orthorhombic Li₃Ca₂₀Y₄Mg₂₁ in Amm2, (010) facet; ML-r²SCAN; E_surf 0.64 J/m^2
Cd2Sb6Te8P9Os9F3 in P21/c; ML-r²SCAN+rVV10; bulk modulus B 134 GPa
interface of ZnSSe (Se content 93.75%) with AlGaAs (Al content 87.5%), coherently strained to (001)-oriented GaP; ML-HSE06+SOC (remark: this method failed a lab check); conduction-band edge of Al₀.₈₇₅Ga₀.₁₂₅As above that of ZnS₀.₀₆₂₅Se₀.₉₃₇₅ -0.20 eV
orthorhombic B₂O₃ in Fdd2; ML-HSE; predicted band gap 8.24 eV
amorphous Ca59Ge41 oxynitride with 34% N; ML-r²SCAN+rVV10 (remark: a learned potential made the glass); ρ 3.76 g cm⁻³
orthorhombic CuHgInTe₃ in P222₁; ML-HSE; ΔHf -0.35 eV atom⁻¹
Ti3Ir on amorphous HfO2; ML-r²SCAN (remark: a learned potential made the glass); work per unit area to separate the interface without relaxation 3.78 J/m^2
glassy Ge-Sb-Se (30 at.% Sb and 25 at.% Se, balance Ge); ML-r²SCAN+rVV10 (remark: a learned potential made the glass); ρ 5.37 g cm⁻³
orthorhombic Fe₂W₃O₁₂; ML-r²SCAN; optical permittivity ε_opt 3.70
P63/m Ca5P3O12F(11-20) on Pbca ZnSb(100); ML-r²SCAN+rVV10 with HSE06 band edges; valence-band edge of Ca₅P₃O₁₂F above that of ZnSb -3.57 eV
rhombohedral ZrBaSb₂ in R3̄m; ML-r²SCAN+rVV10; ΔHf -1.01 eV atom⁻¹
AgSi on an a-HfO₂ substrate; ML-r²SCAN (remark: a learned potential made the glass); work per unit area to separate the interface without relaxation 1.26 J/m^2